All values below are estimates from a machine-learned model of what the named method would give, not calculations or measurements. Some random noise has been added.

For the Ir(111)/ilmenite-type ZnTiO3(0001) stack with a sheet density of 1.0e15 S atoms per cm² between the layers (remark: not checked against measurements), we find the surrogate r2SCAN work of adhesion (energy per area to part the interface into relaxed surfaces, leaving the impurity where the energy is lower) to be 0.23 J/m2.
The value we adopt for the surrogate r2SCAN+rVV10 film-substrate work of separation (including relaxation, with the impurity remaining on the surface where it is more stable) of NiAl(110) in contact with anti-CdI2-type Ta2C(01-11) across an interface containing 0.25 ML of Cr (remark: this method has passed no lab check, and failed one on pairs that react) is 3.2 J/m².
Note on Ru(0001) on β-silicon nitride-type Si3N4(10-10) with a sheet density of 5.7e14 H atoms per cm² trapped beneath the film (remark: not checked against measurements): relaxed work of separation (impurity left on the energetically preferred surface) with surrogate r2SCAN is 1.2 J/m².
Surrogate r2SCAN+rVV10 | a layer of Ir(111) on a substrate of HfO2(101) (tetragonal zirconia structure) with 2.2 atoms of Mn per square nanometre sandwiched between them (remark: this method failed a lab check: a work of adhesion's change between two substrates) | separation energy per unit area (after relaxation, impurity kept on the side that minimizes the energy) | 1.3 J/m²
Evaluating the work of separation after relaxation for NiAl(110) in contact with FeB-type ZrSi(111) across an interface containing Zr at 0.56 monolayer coverage (remark: this method has passed no lab check, and failed one on pairs that react) with surrogate r2SCAN+rVV10 gives about 3.2 J/m².
With the surrogate r2SCAN+rVV10 functional, the work of adhesion (energy per area to part the interface into relaxed surfaces, leaving the impurity where the energy is lower) for an interface holding 12.6 atoms of B per square nanometre between Pt(111) and rhenium trioxide-type ReO3(110) (remark: this method has passed no lab check, and failed one on pairs that react) works out to 1.5 J/m2.
The surrogate r2SCAN+rVV10 result for the interfacial work of separation (both surfaces relaxed, impurity retained by the one that binds it more strongly) of Ru(0001) on rock salt-type NbC(001) with 7.8e14 B atoms per square centimetre between them (remark: this method has passed no lab check, and failed one on pairs that react) is 4.2 J/m2.
The surrogate r2SCAN result for the work of separation after relaxation of RuAl(110) on Re-ended rhenium diboride-type ReB2(0001) with 0.12 ML of S trapped beneath the film (remark: not checked against measurements) is 3.4 J/m².
What does surrogate r2SCAN give for the work of separation of the Co(0001)/TiO2-ended cubic perovskite-type SrTiO3(001) stack with N at an areal density of 13.2 nm^-2 between the layers (remark: not checked against measurements)? about 0.1 J/m².
The surrogate r2SCAN+rVV10 prediction for the work of separation (relaxed, with the impurity staying on whichever surface gives the lower energy) of a layer of Ir(111) on a substrate of RuO2(101) (rutile structure) with N at 0.27 monolayer coverage sandwiched between them (remark: this method has passed no lab check, and failed one on pairs that react) is 1.7 J/m2.
For Ga(010) deposited over an amount of Cl equivalent to 0.89 ML on TiO2(110) (rutile structure) (remark: not checked against measurements), the work of separation expected from surrogate r2SCAN is 0.4 J/m².
The relaxed work of separation that surrogate r2SCAN assigns to the AgMg(110)/CuAl2-type W2B(101) interface after the addition of C at 1 monolayer coverage (remark: not checked against measurements) is 1.5 J/m2.
Evaluating the work of separation (relaxed separated slabs minus the joined interface, per unit area, with the impurity on its preferred side) for the Tl(0001)/NbB(111) (CrB structure) interface after the addition of 1.1e15 atoms/cm² of H (remark: not checked against measurements) with surrogate r2SCAN gives 0.8 J/m².
Property: work of adhesion (energy per area to part the interface into relaxed surfaces, leaving the impurity where the energy is lower); system: the Cu(111)/SrF2(110) (fluorite structure) stack with a sheet density of 7.5e14 N atoms per cm² between the layers (remark: not checked against measurements); surrogate r2SCAN value: 0.0 J/m2.
Surrogate r2SCAN+rVV10 predicts the separation energy per unit area (after relaxation, impurity kept on the side that minimizes the energy) for Ga(010) on B-type pentoxide-type Nb2O5(111) with 1.62 ML of C trapped beneath the film (remark: this method failed a lab check: a work of adhesion's change between two substrates) to be 0.6 J/m2.
Here the relaxed work of adhesion for an overlayer of Pt(111) on tetragonal zirconia-type ZrO2(001) with 10.3 atoms of F per square nanometre at the buried interface (remark: not checked against measurements) is given by surrogate r2SCAN as 1.2 J/m2.
Property: relaxed work of separation (impurity left on the energetically preferred surface); system: the interface between Sn(100) and ZrO2(001) (tetragonal zirconia structure) containing 0.75 ML of Cl (remark: this method failed a lab check: a work of adhesion's change between two substrates); surrogate r2SCAN+rVV10 value: 0.60 J/m².
We consider RuAl(110)/WC-ended W2C(110) (ζ-Fe2N structure) with B impurities at 3.8e14 cm⁻² between film and substrate (remark: this method has passed no lab check, and failed one on pairs that react), for which the surrogate r2SCAN+rVV10 work of adhesion (energy per area to part the interface into relaxed surfaces, leaving the impurity where the energy is lower) is 4.1 J/m².
